{"compound": "zinc-blende BN (100) grown on cubic Y3Al5O12 (100)", "method": "ML-r2SCAN+rVV10", "interface dipole [eV]": 1.88}
{"compound": "monoclinic SrGeO3 (10-1) grown on trigonal BaMg2P2 (0001), lattice match 2", "method": "ML-r2SCAN+rVV10", "interface dipole [eV]": -0.04}
{"compound": "Pm-3m SrTl(110) on Fm-3m CaS(100), fit 2", "method": "ML-r2SCAN+rVV10", "interface dipole [eV]": 0.62}
{"compound": "rhombohedral AlF3 (10-14) grown on cubic C (110)", "method": "ML-r2SCAN+rVV10", "interface dipole [eV]": 1.97}
{"compound": "orthorhombic MoP2 (010) grown on cuprite Cu2O (110)", "method": "ML-r2SCAN+rVV10", "interface dipole [eV]": 0.76}
{"compound": "tetragonal BaTiO3 (110) grown on cubic BaSe (100)", "method": "ML-r2SCAN+rVV10", "interface dipole [eV]": 0.13}
{"compound": "Cu3Au-type HfIr3 (110) grown on HfO2 (010) (Pbca)", "method": "ML-r2SCAN+rVV10", "interface dipole [eV]": -0.17}
{"compound": "F-43m CdSe(110) on Fm-3m Mg2Si(111)", "method": "ML-r2SCAN+rVV10", "interface dipole [eV]": 1.46}
{"compound": "fcc Cu (100) grown on ReO3-type UO3 (100)", "method": "ML-r2SCAN+rVV10", "interface dipole [eV]": -0.80}
{"compound": "tetragonal TaMoN (001) grown on hexagonal CdSe (11-20)", "method": "ML-r2SCAN+rVV10", "interface dipole [eV]": -1.85}
{"compound": "Fm-3m PbS(100) on P-4m2 AlGaAs2(112) [zincblende (110)]", "method": "ML-r2SCAN+rVV10", "interface dipole [eV]": -1.05}
{"compound": "NiAs-type RhTe (10-11) grown on trigonal SiO2 (10-10), lattice match 2", "method": "ML-r2SCAN+rVV10", "interface dipole [eV]": -2.24}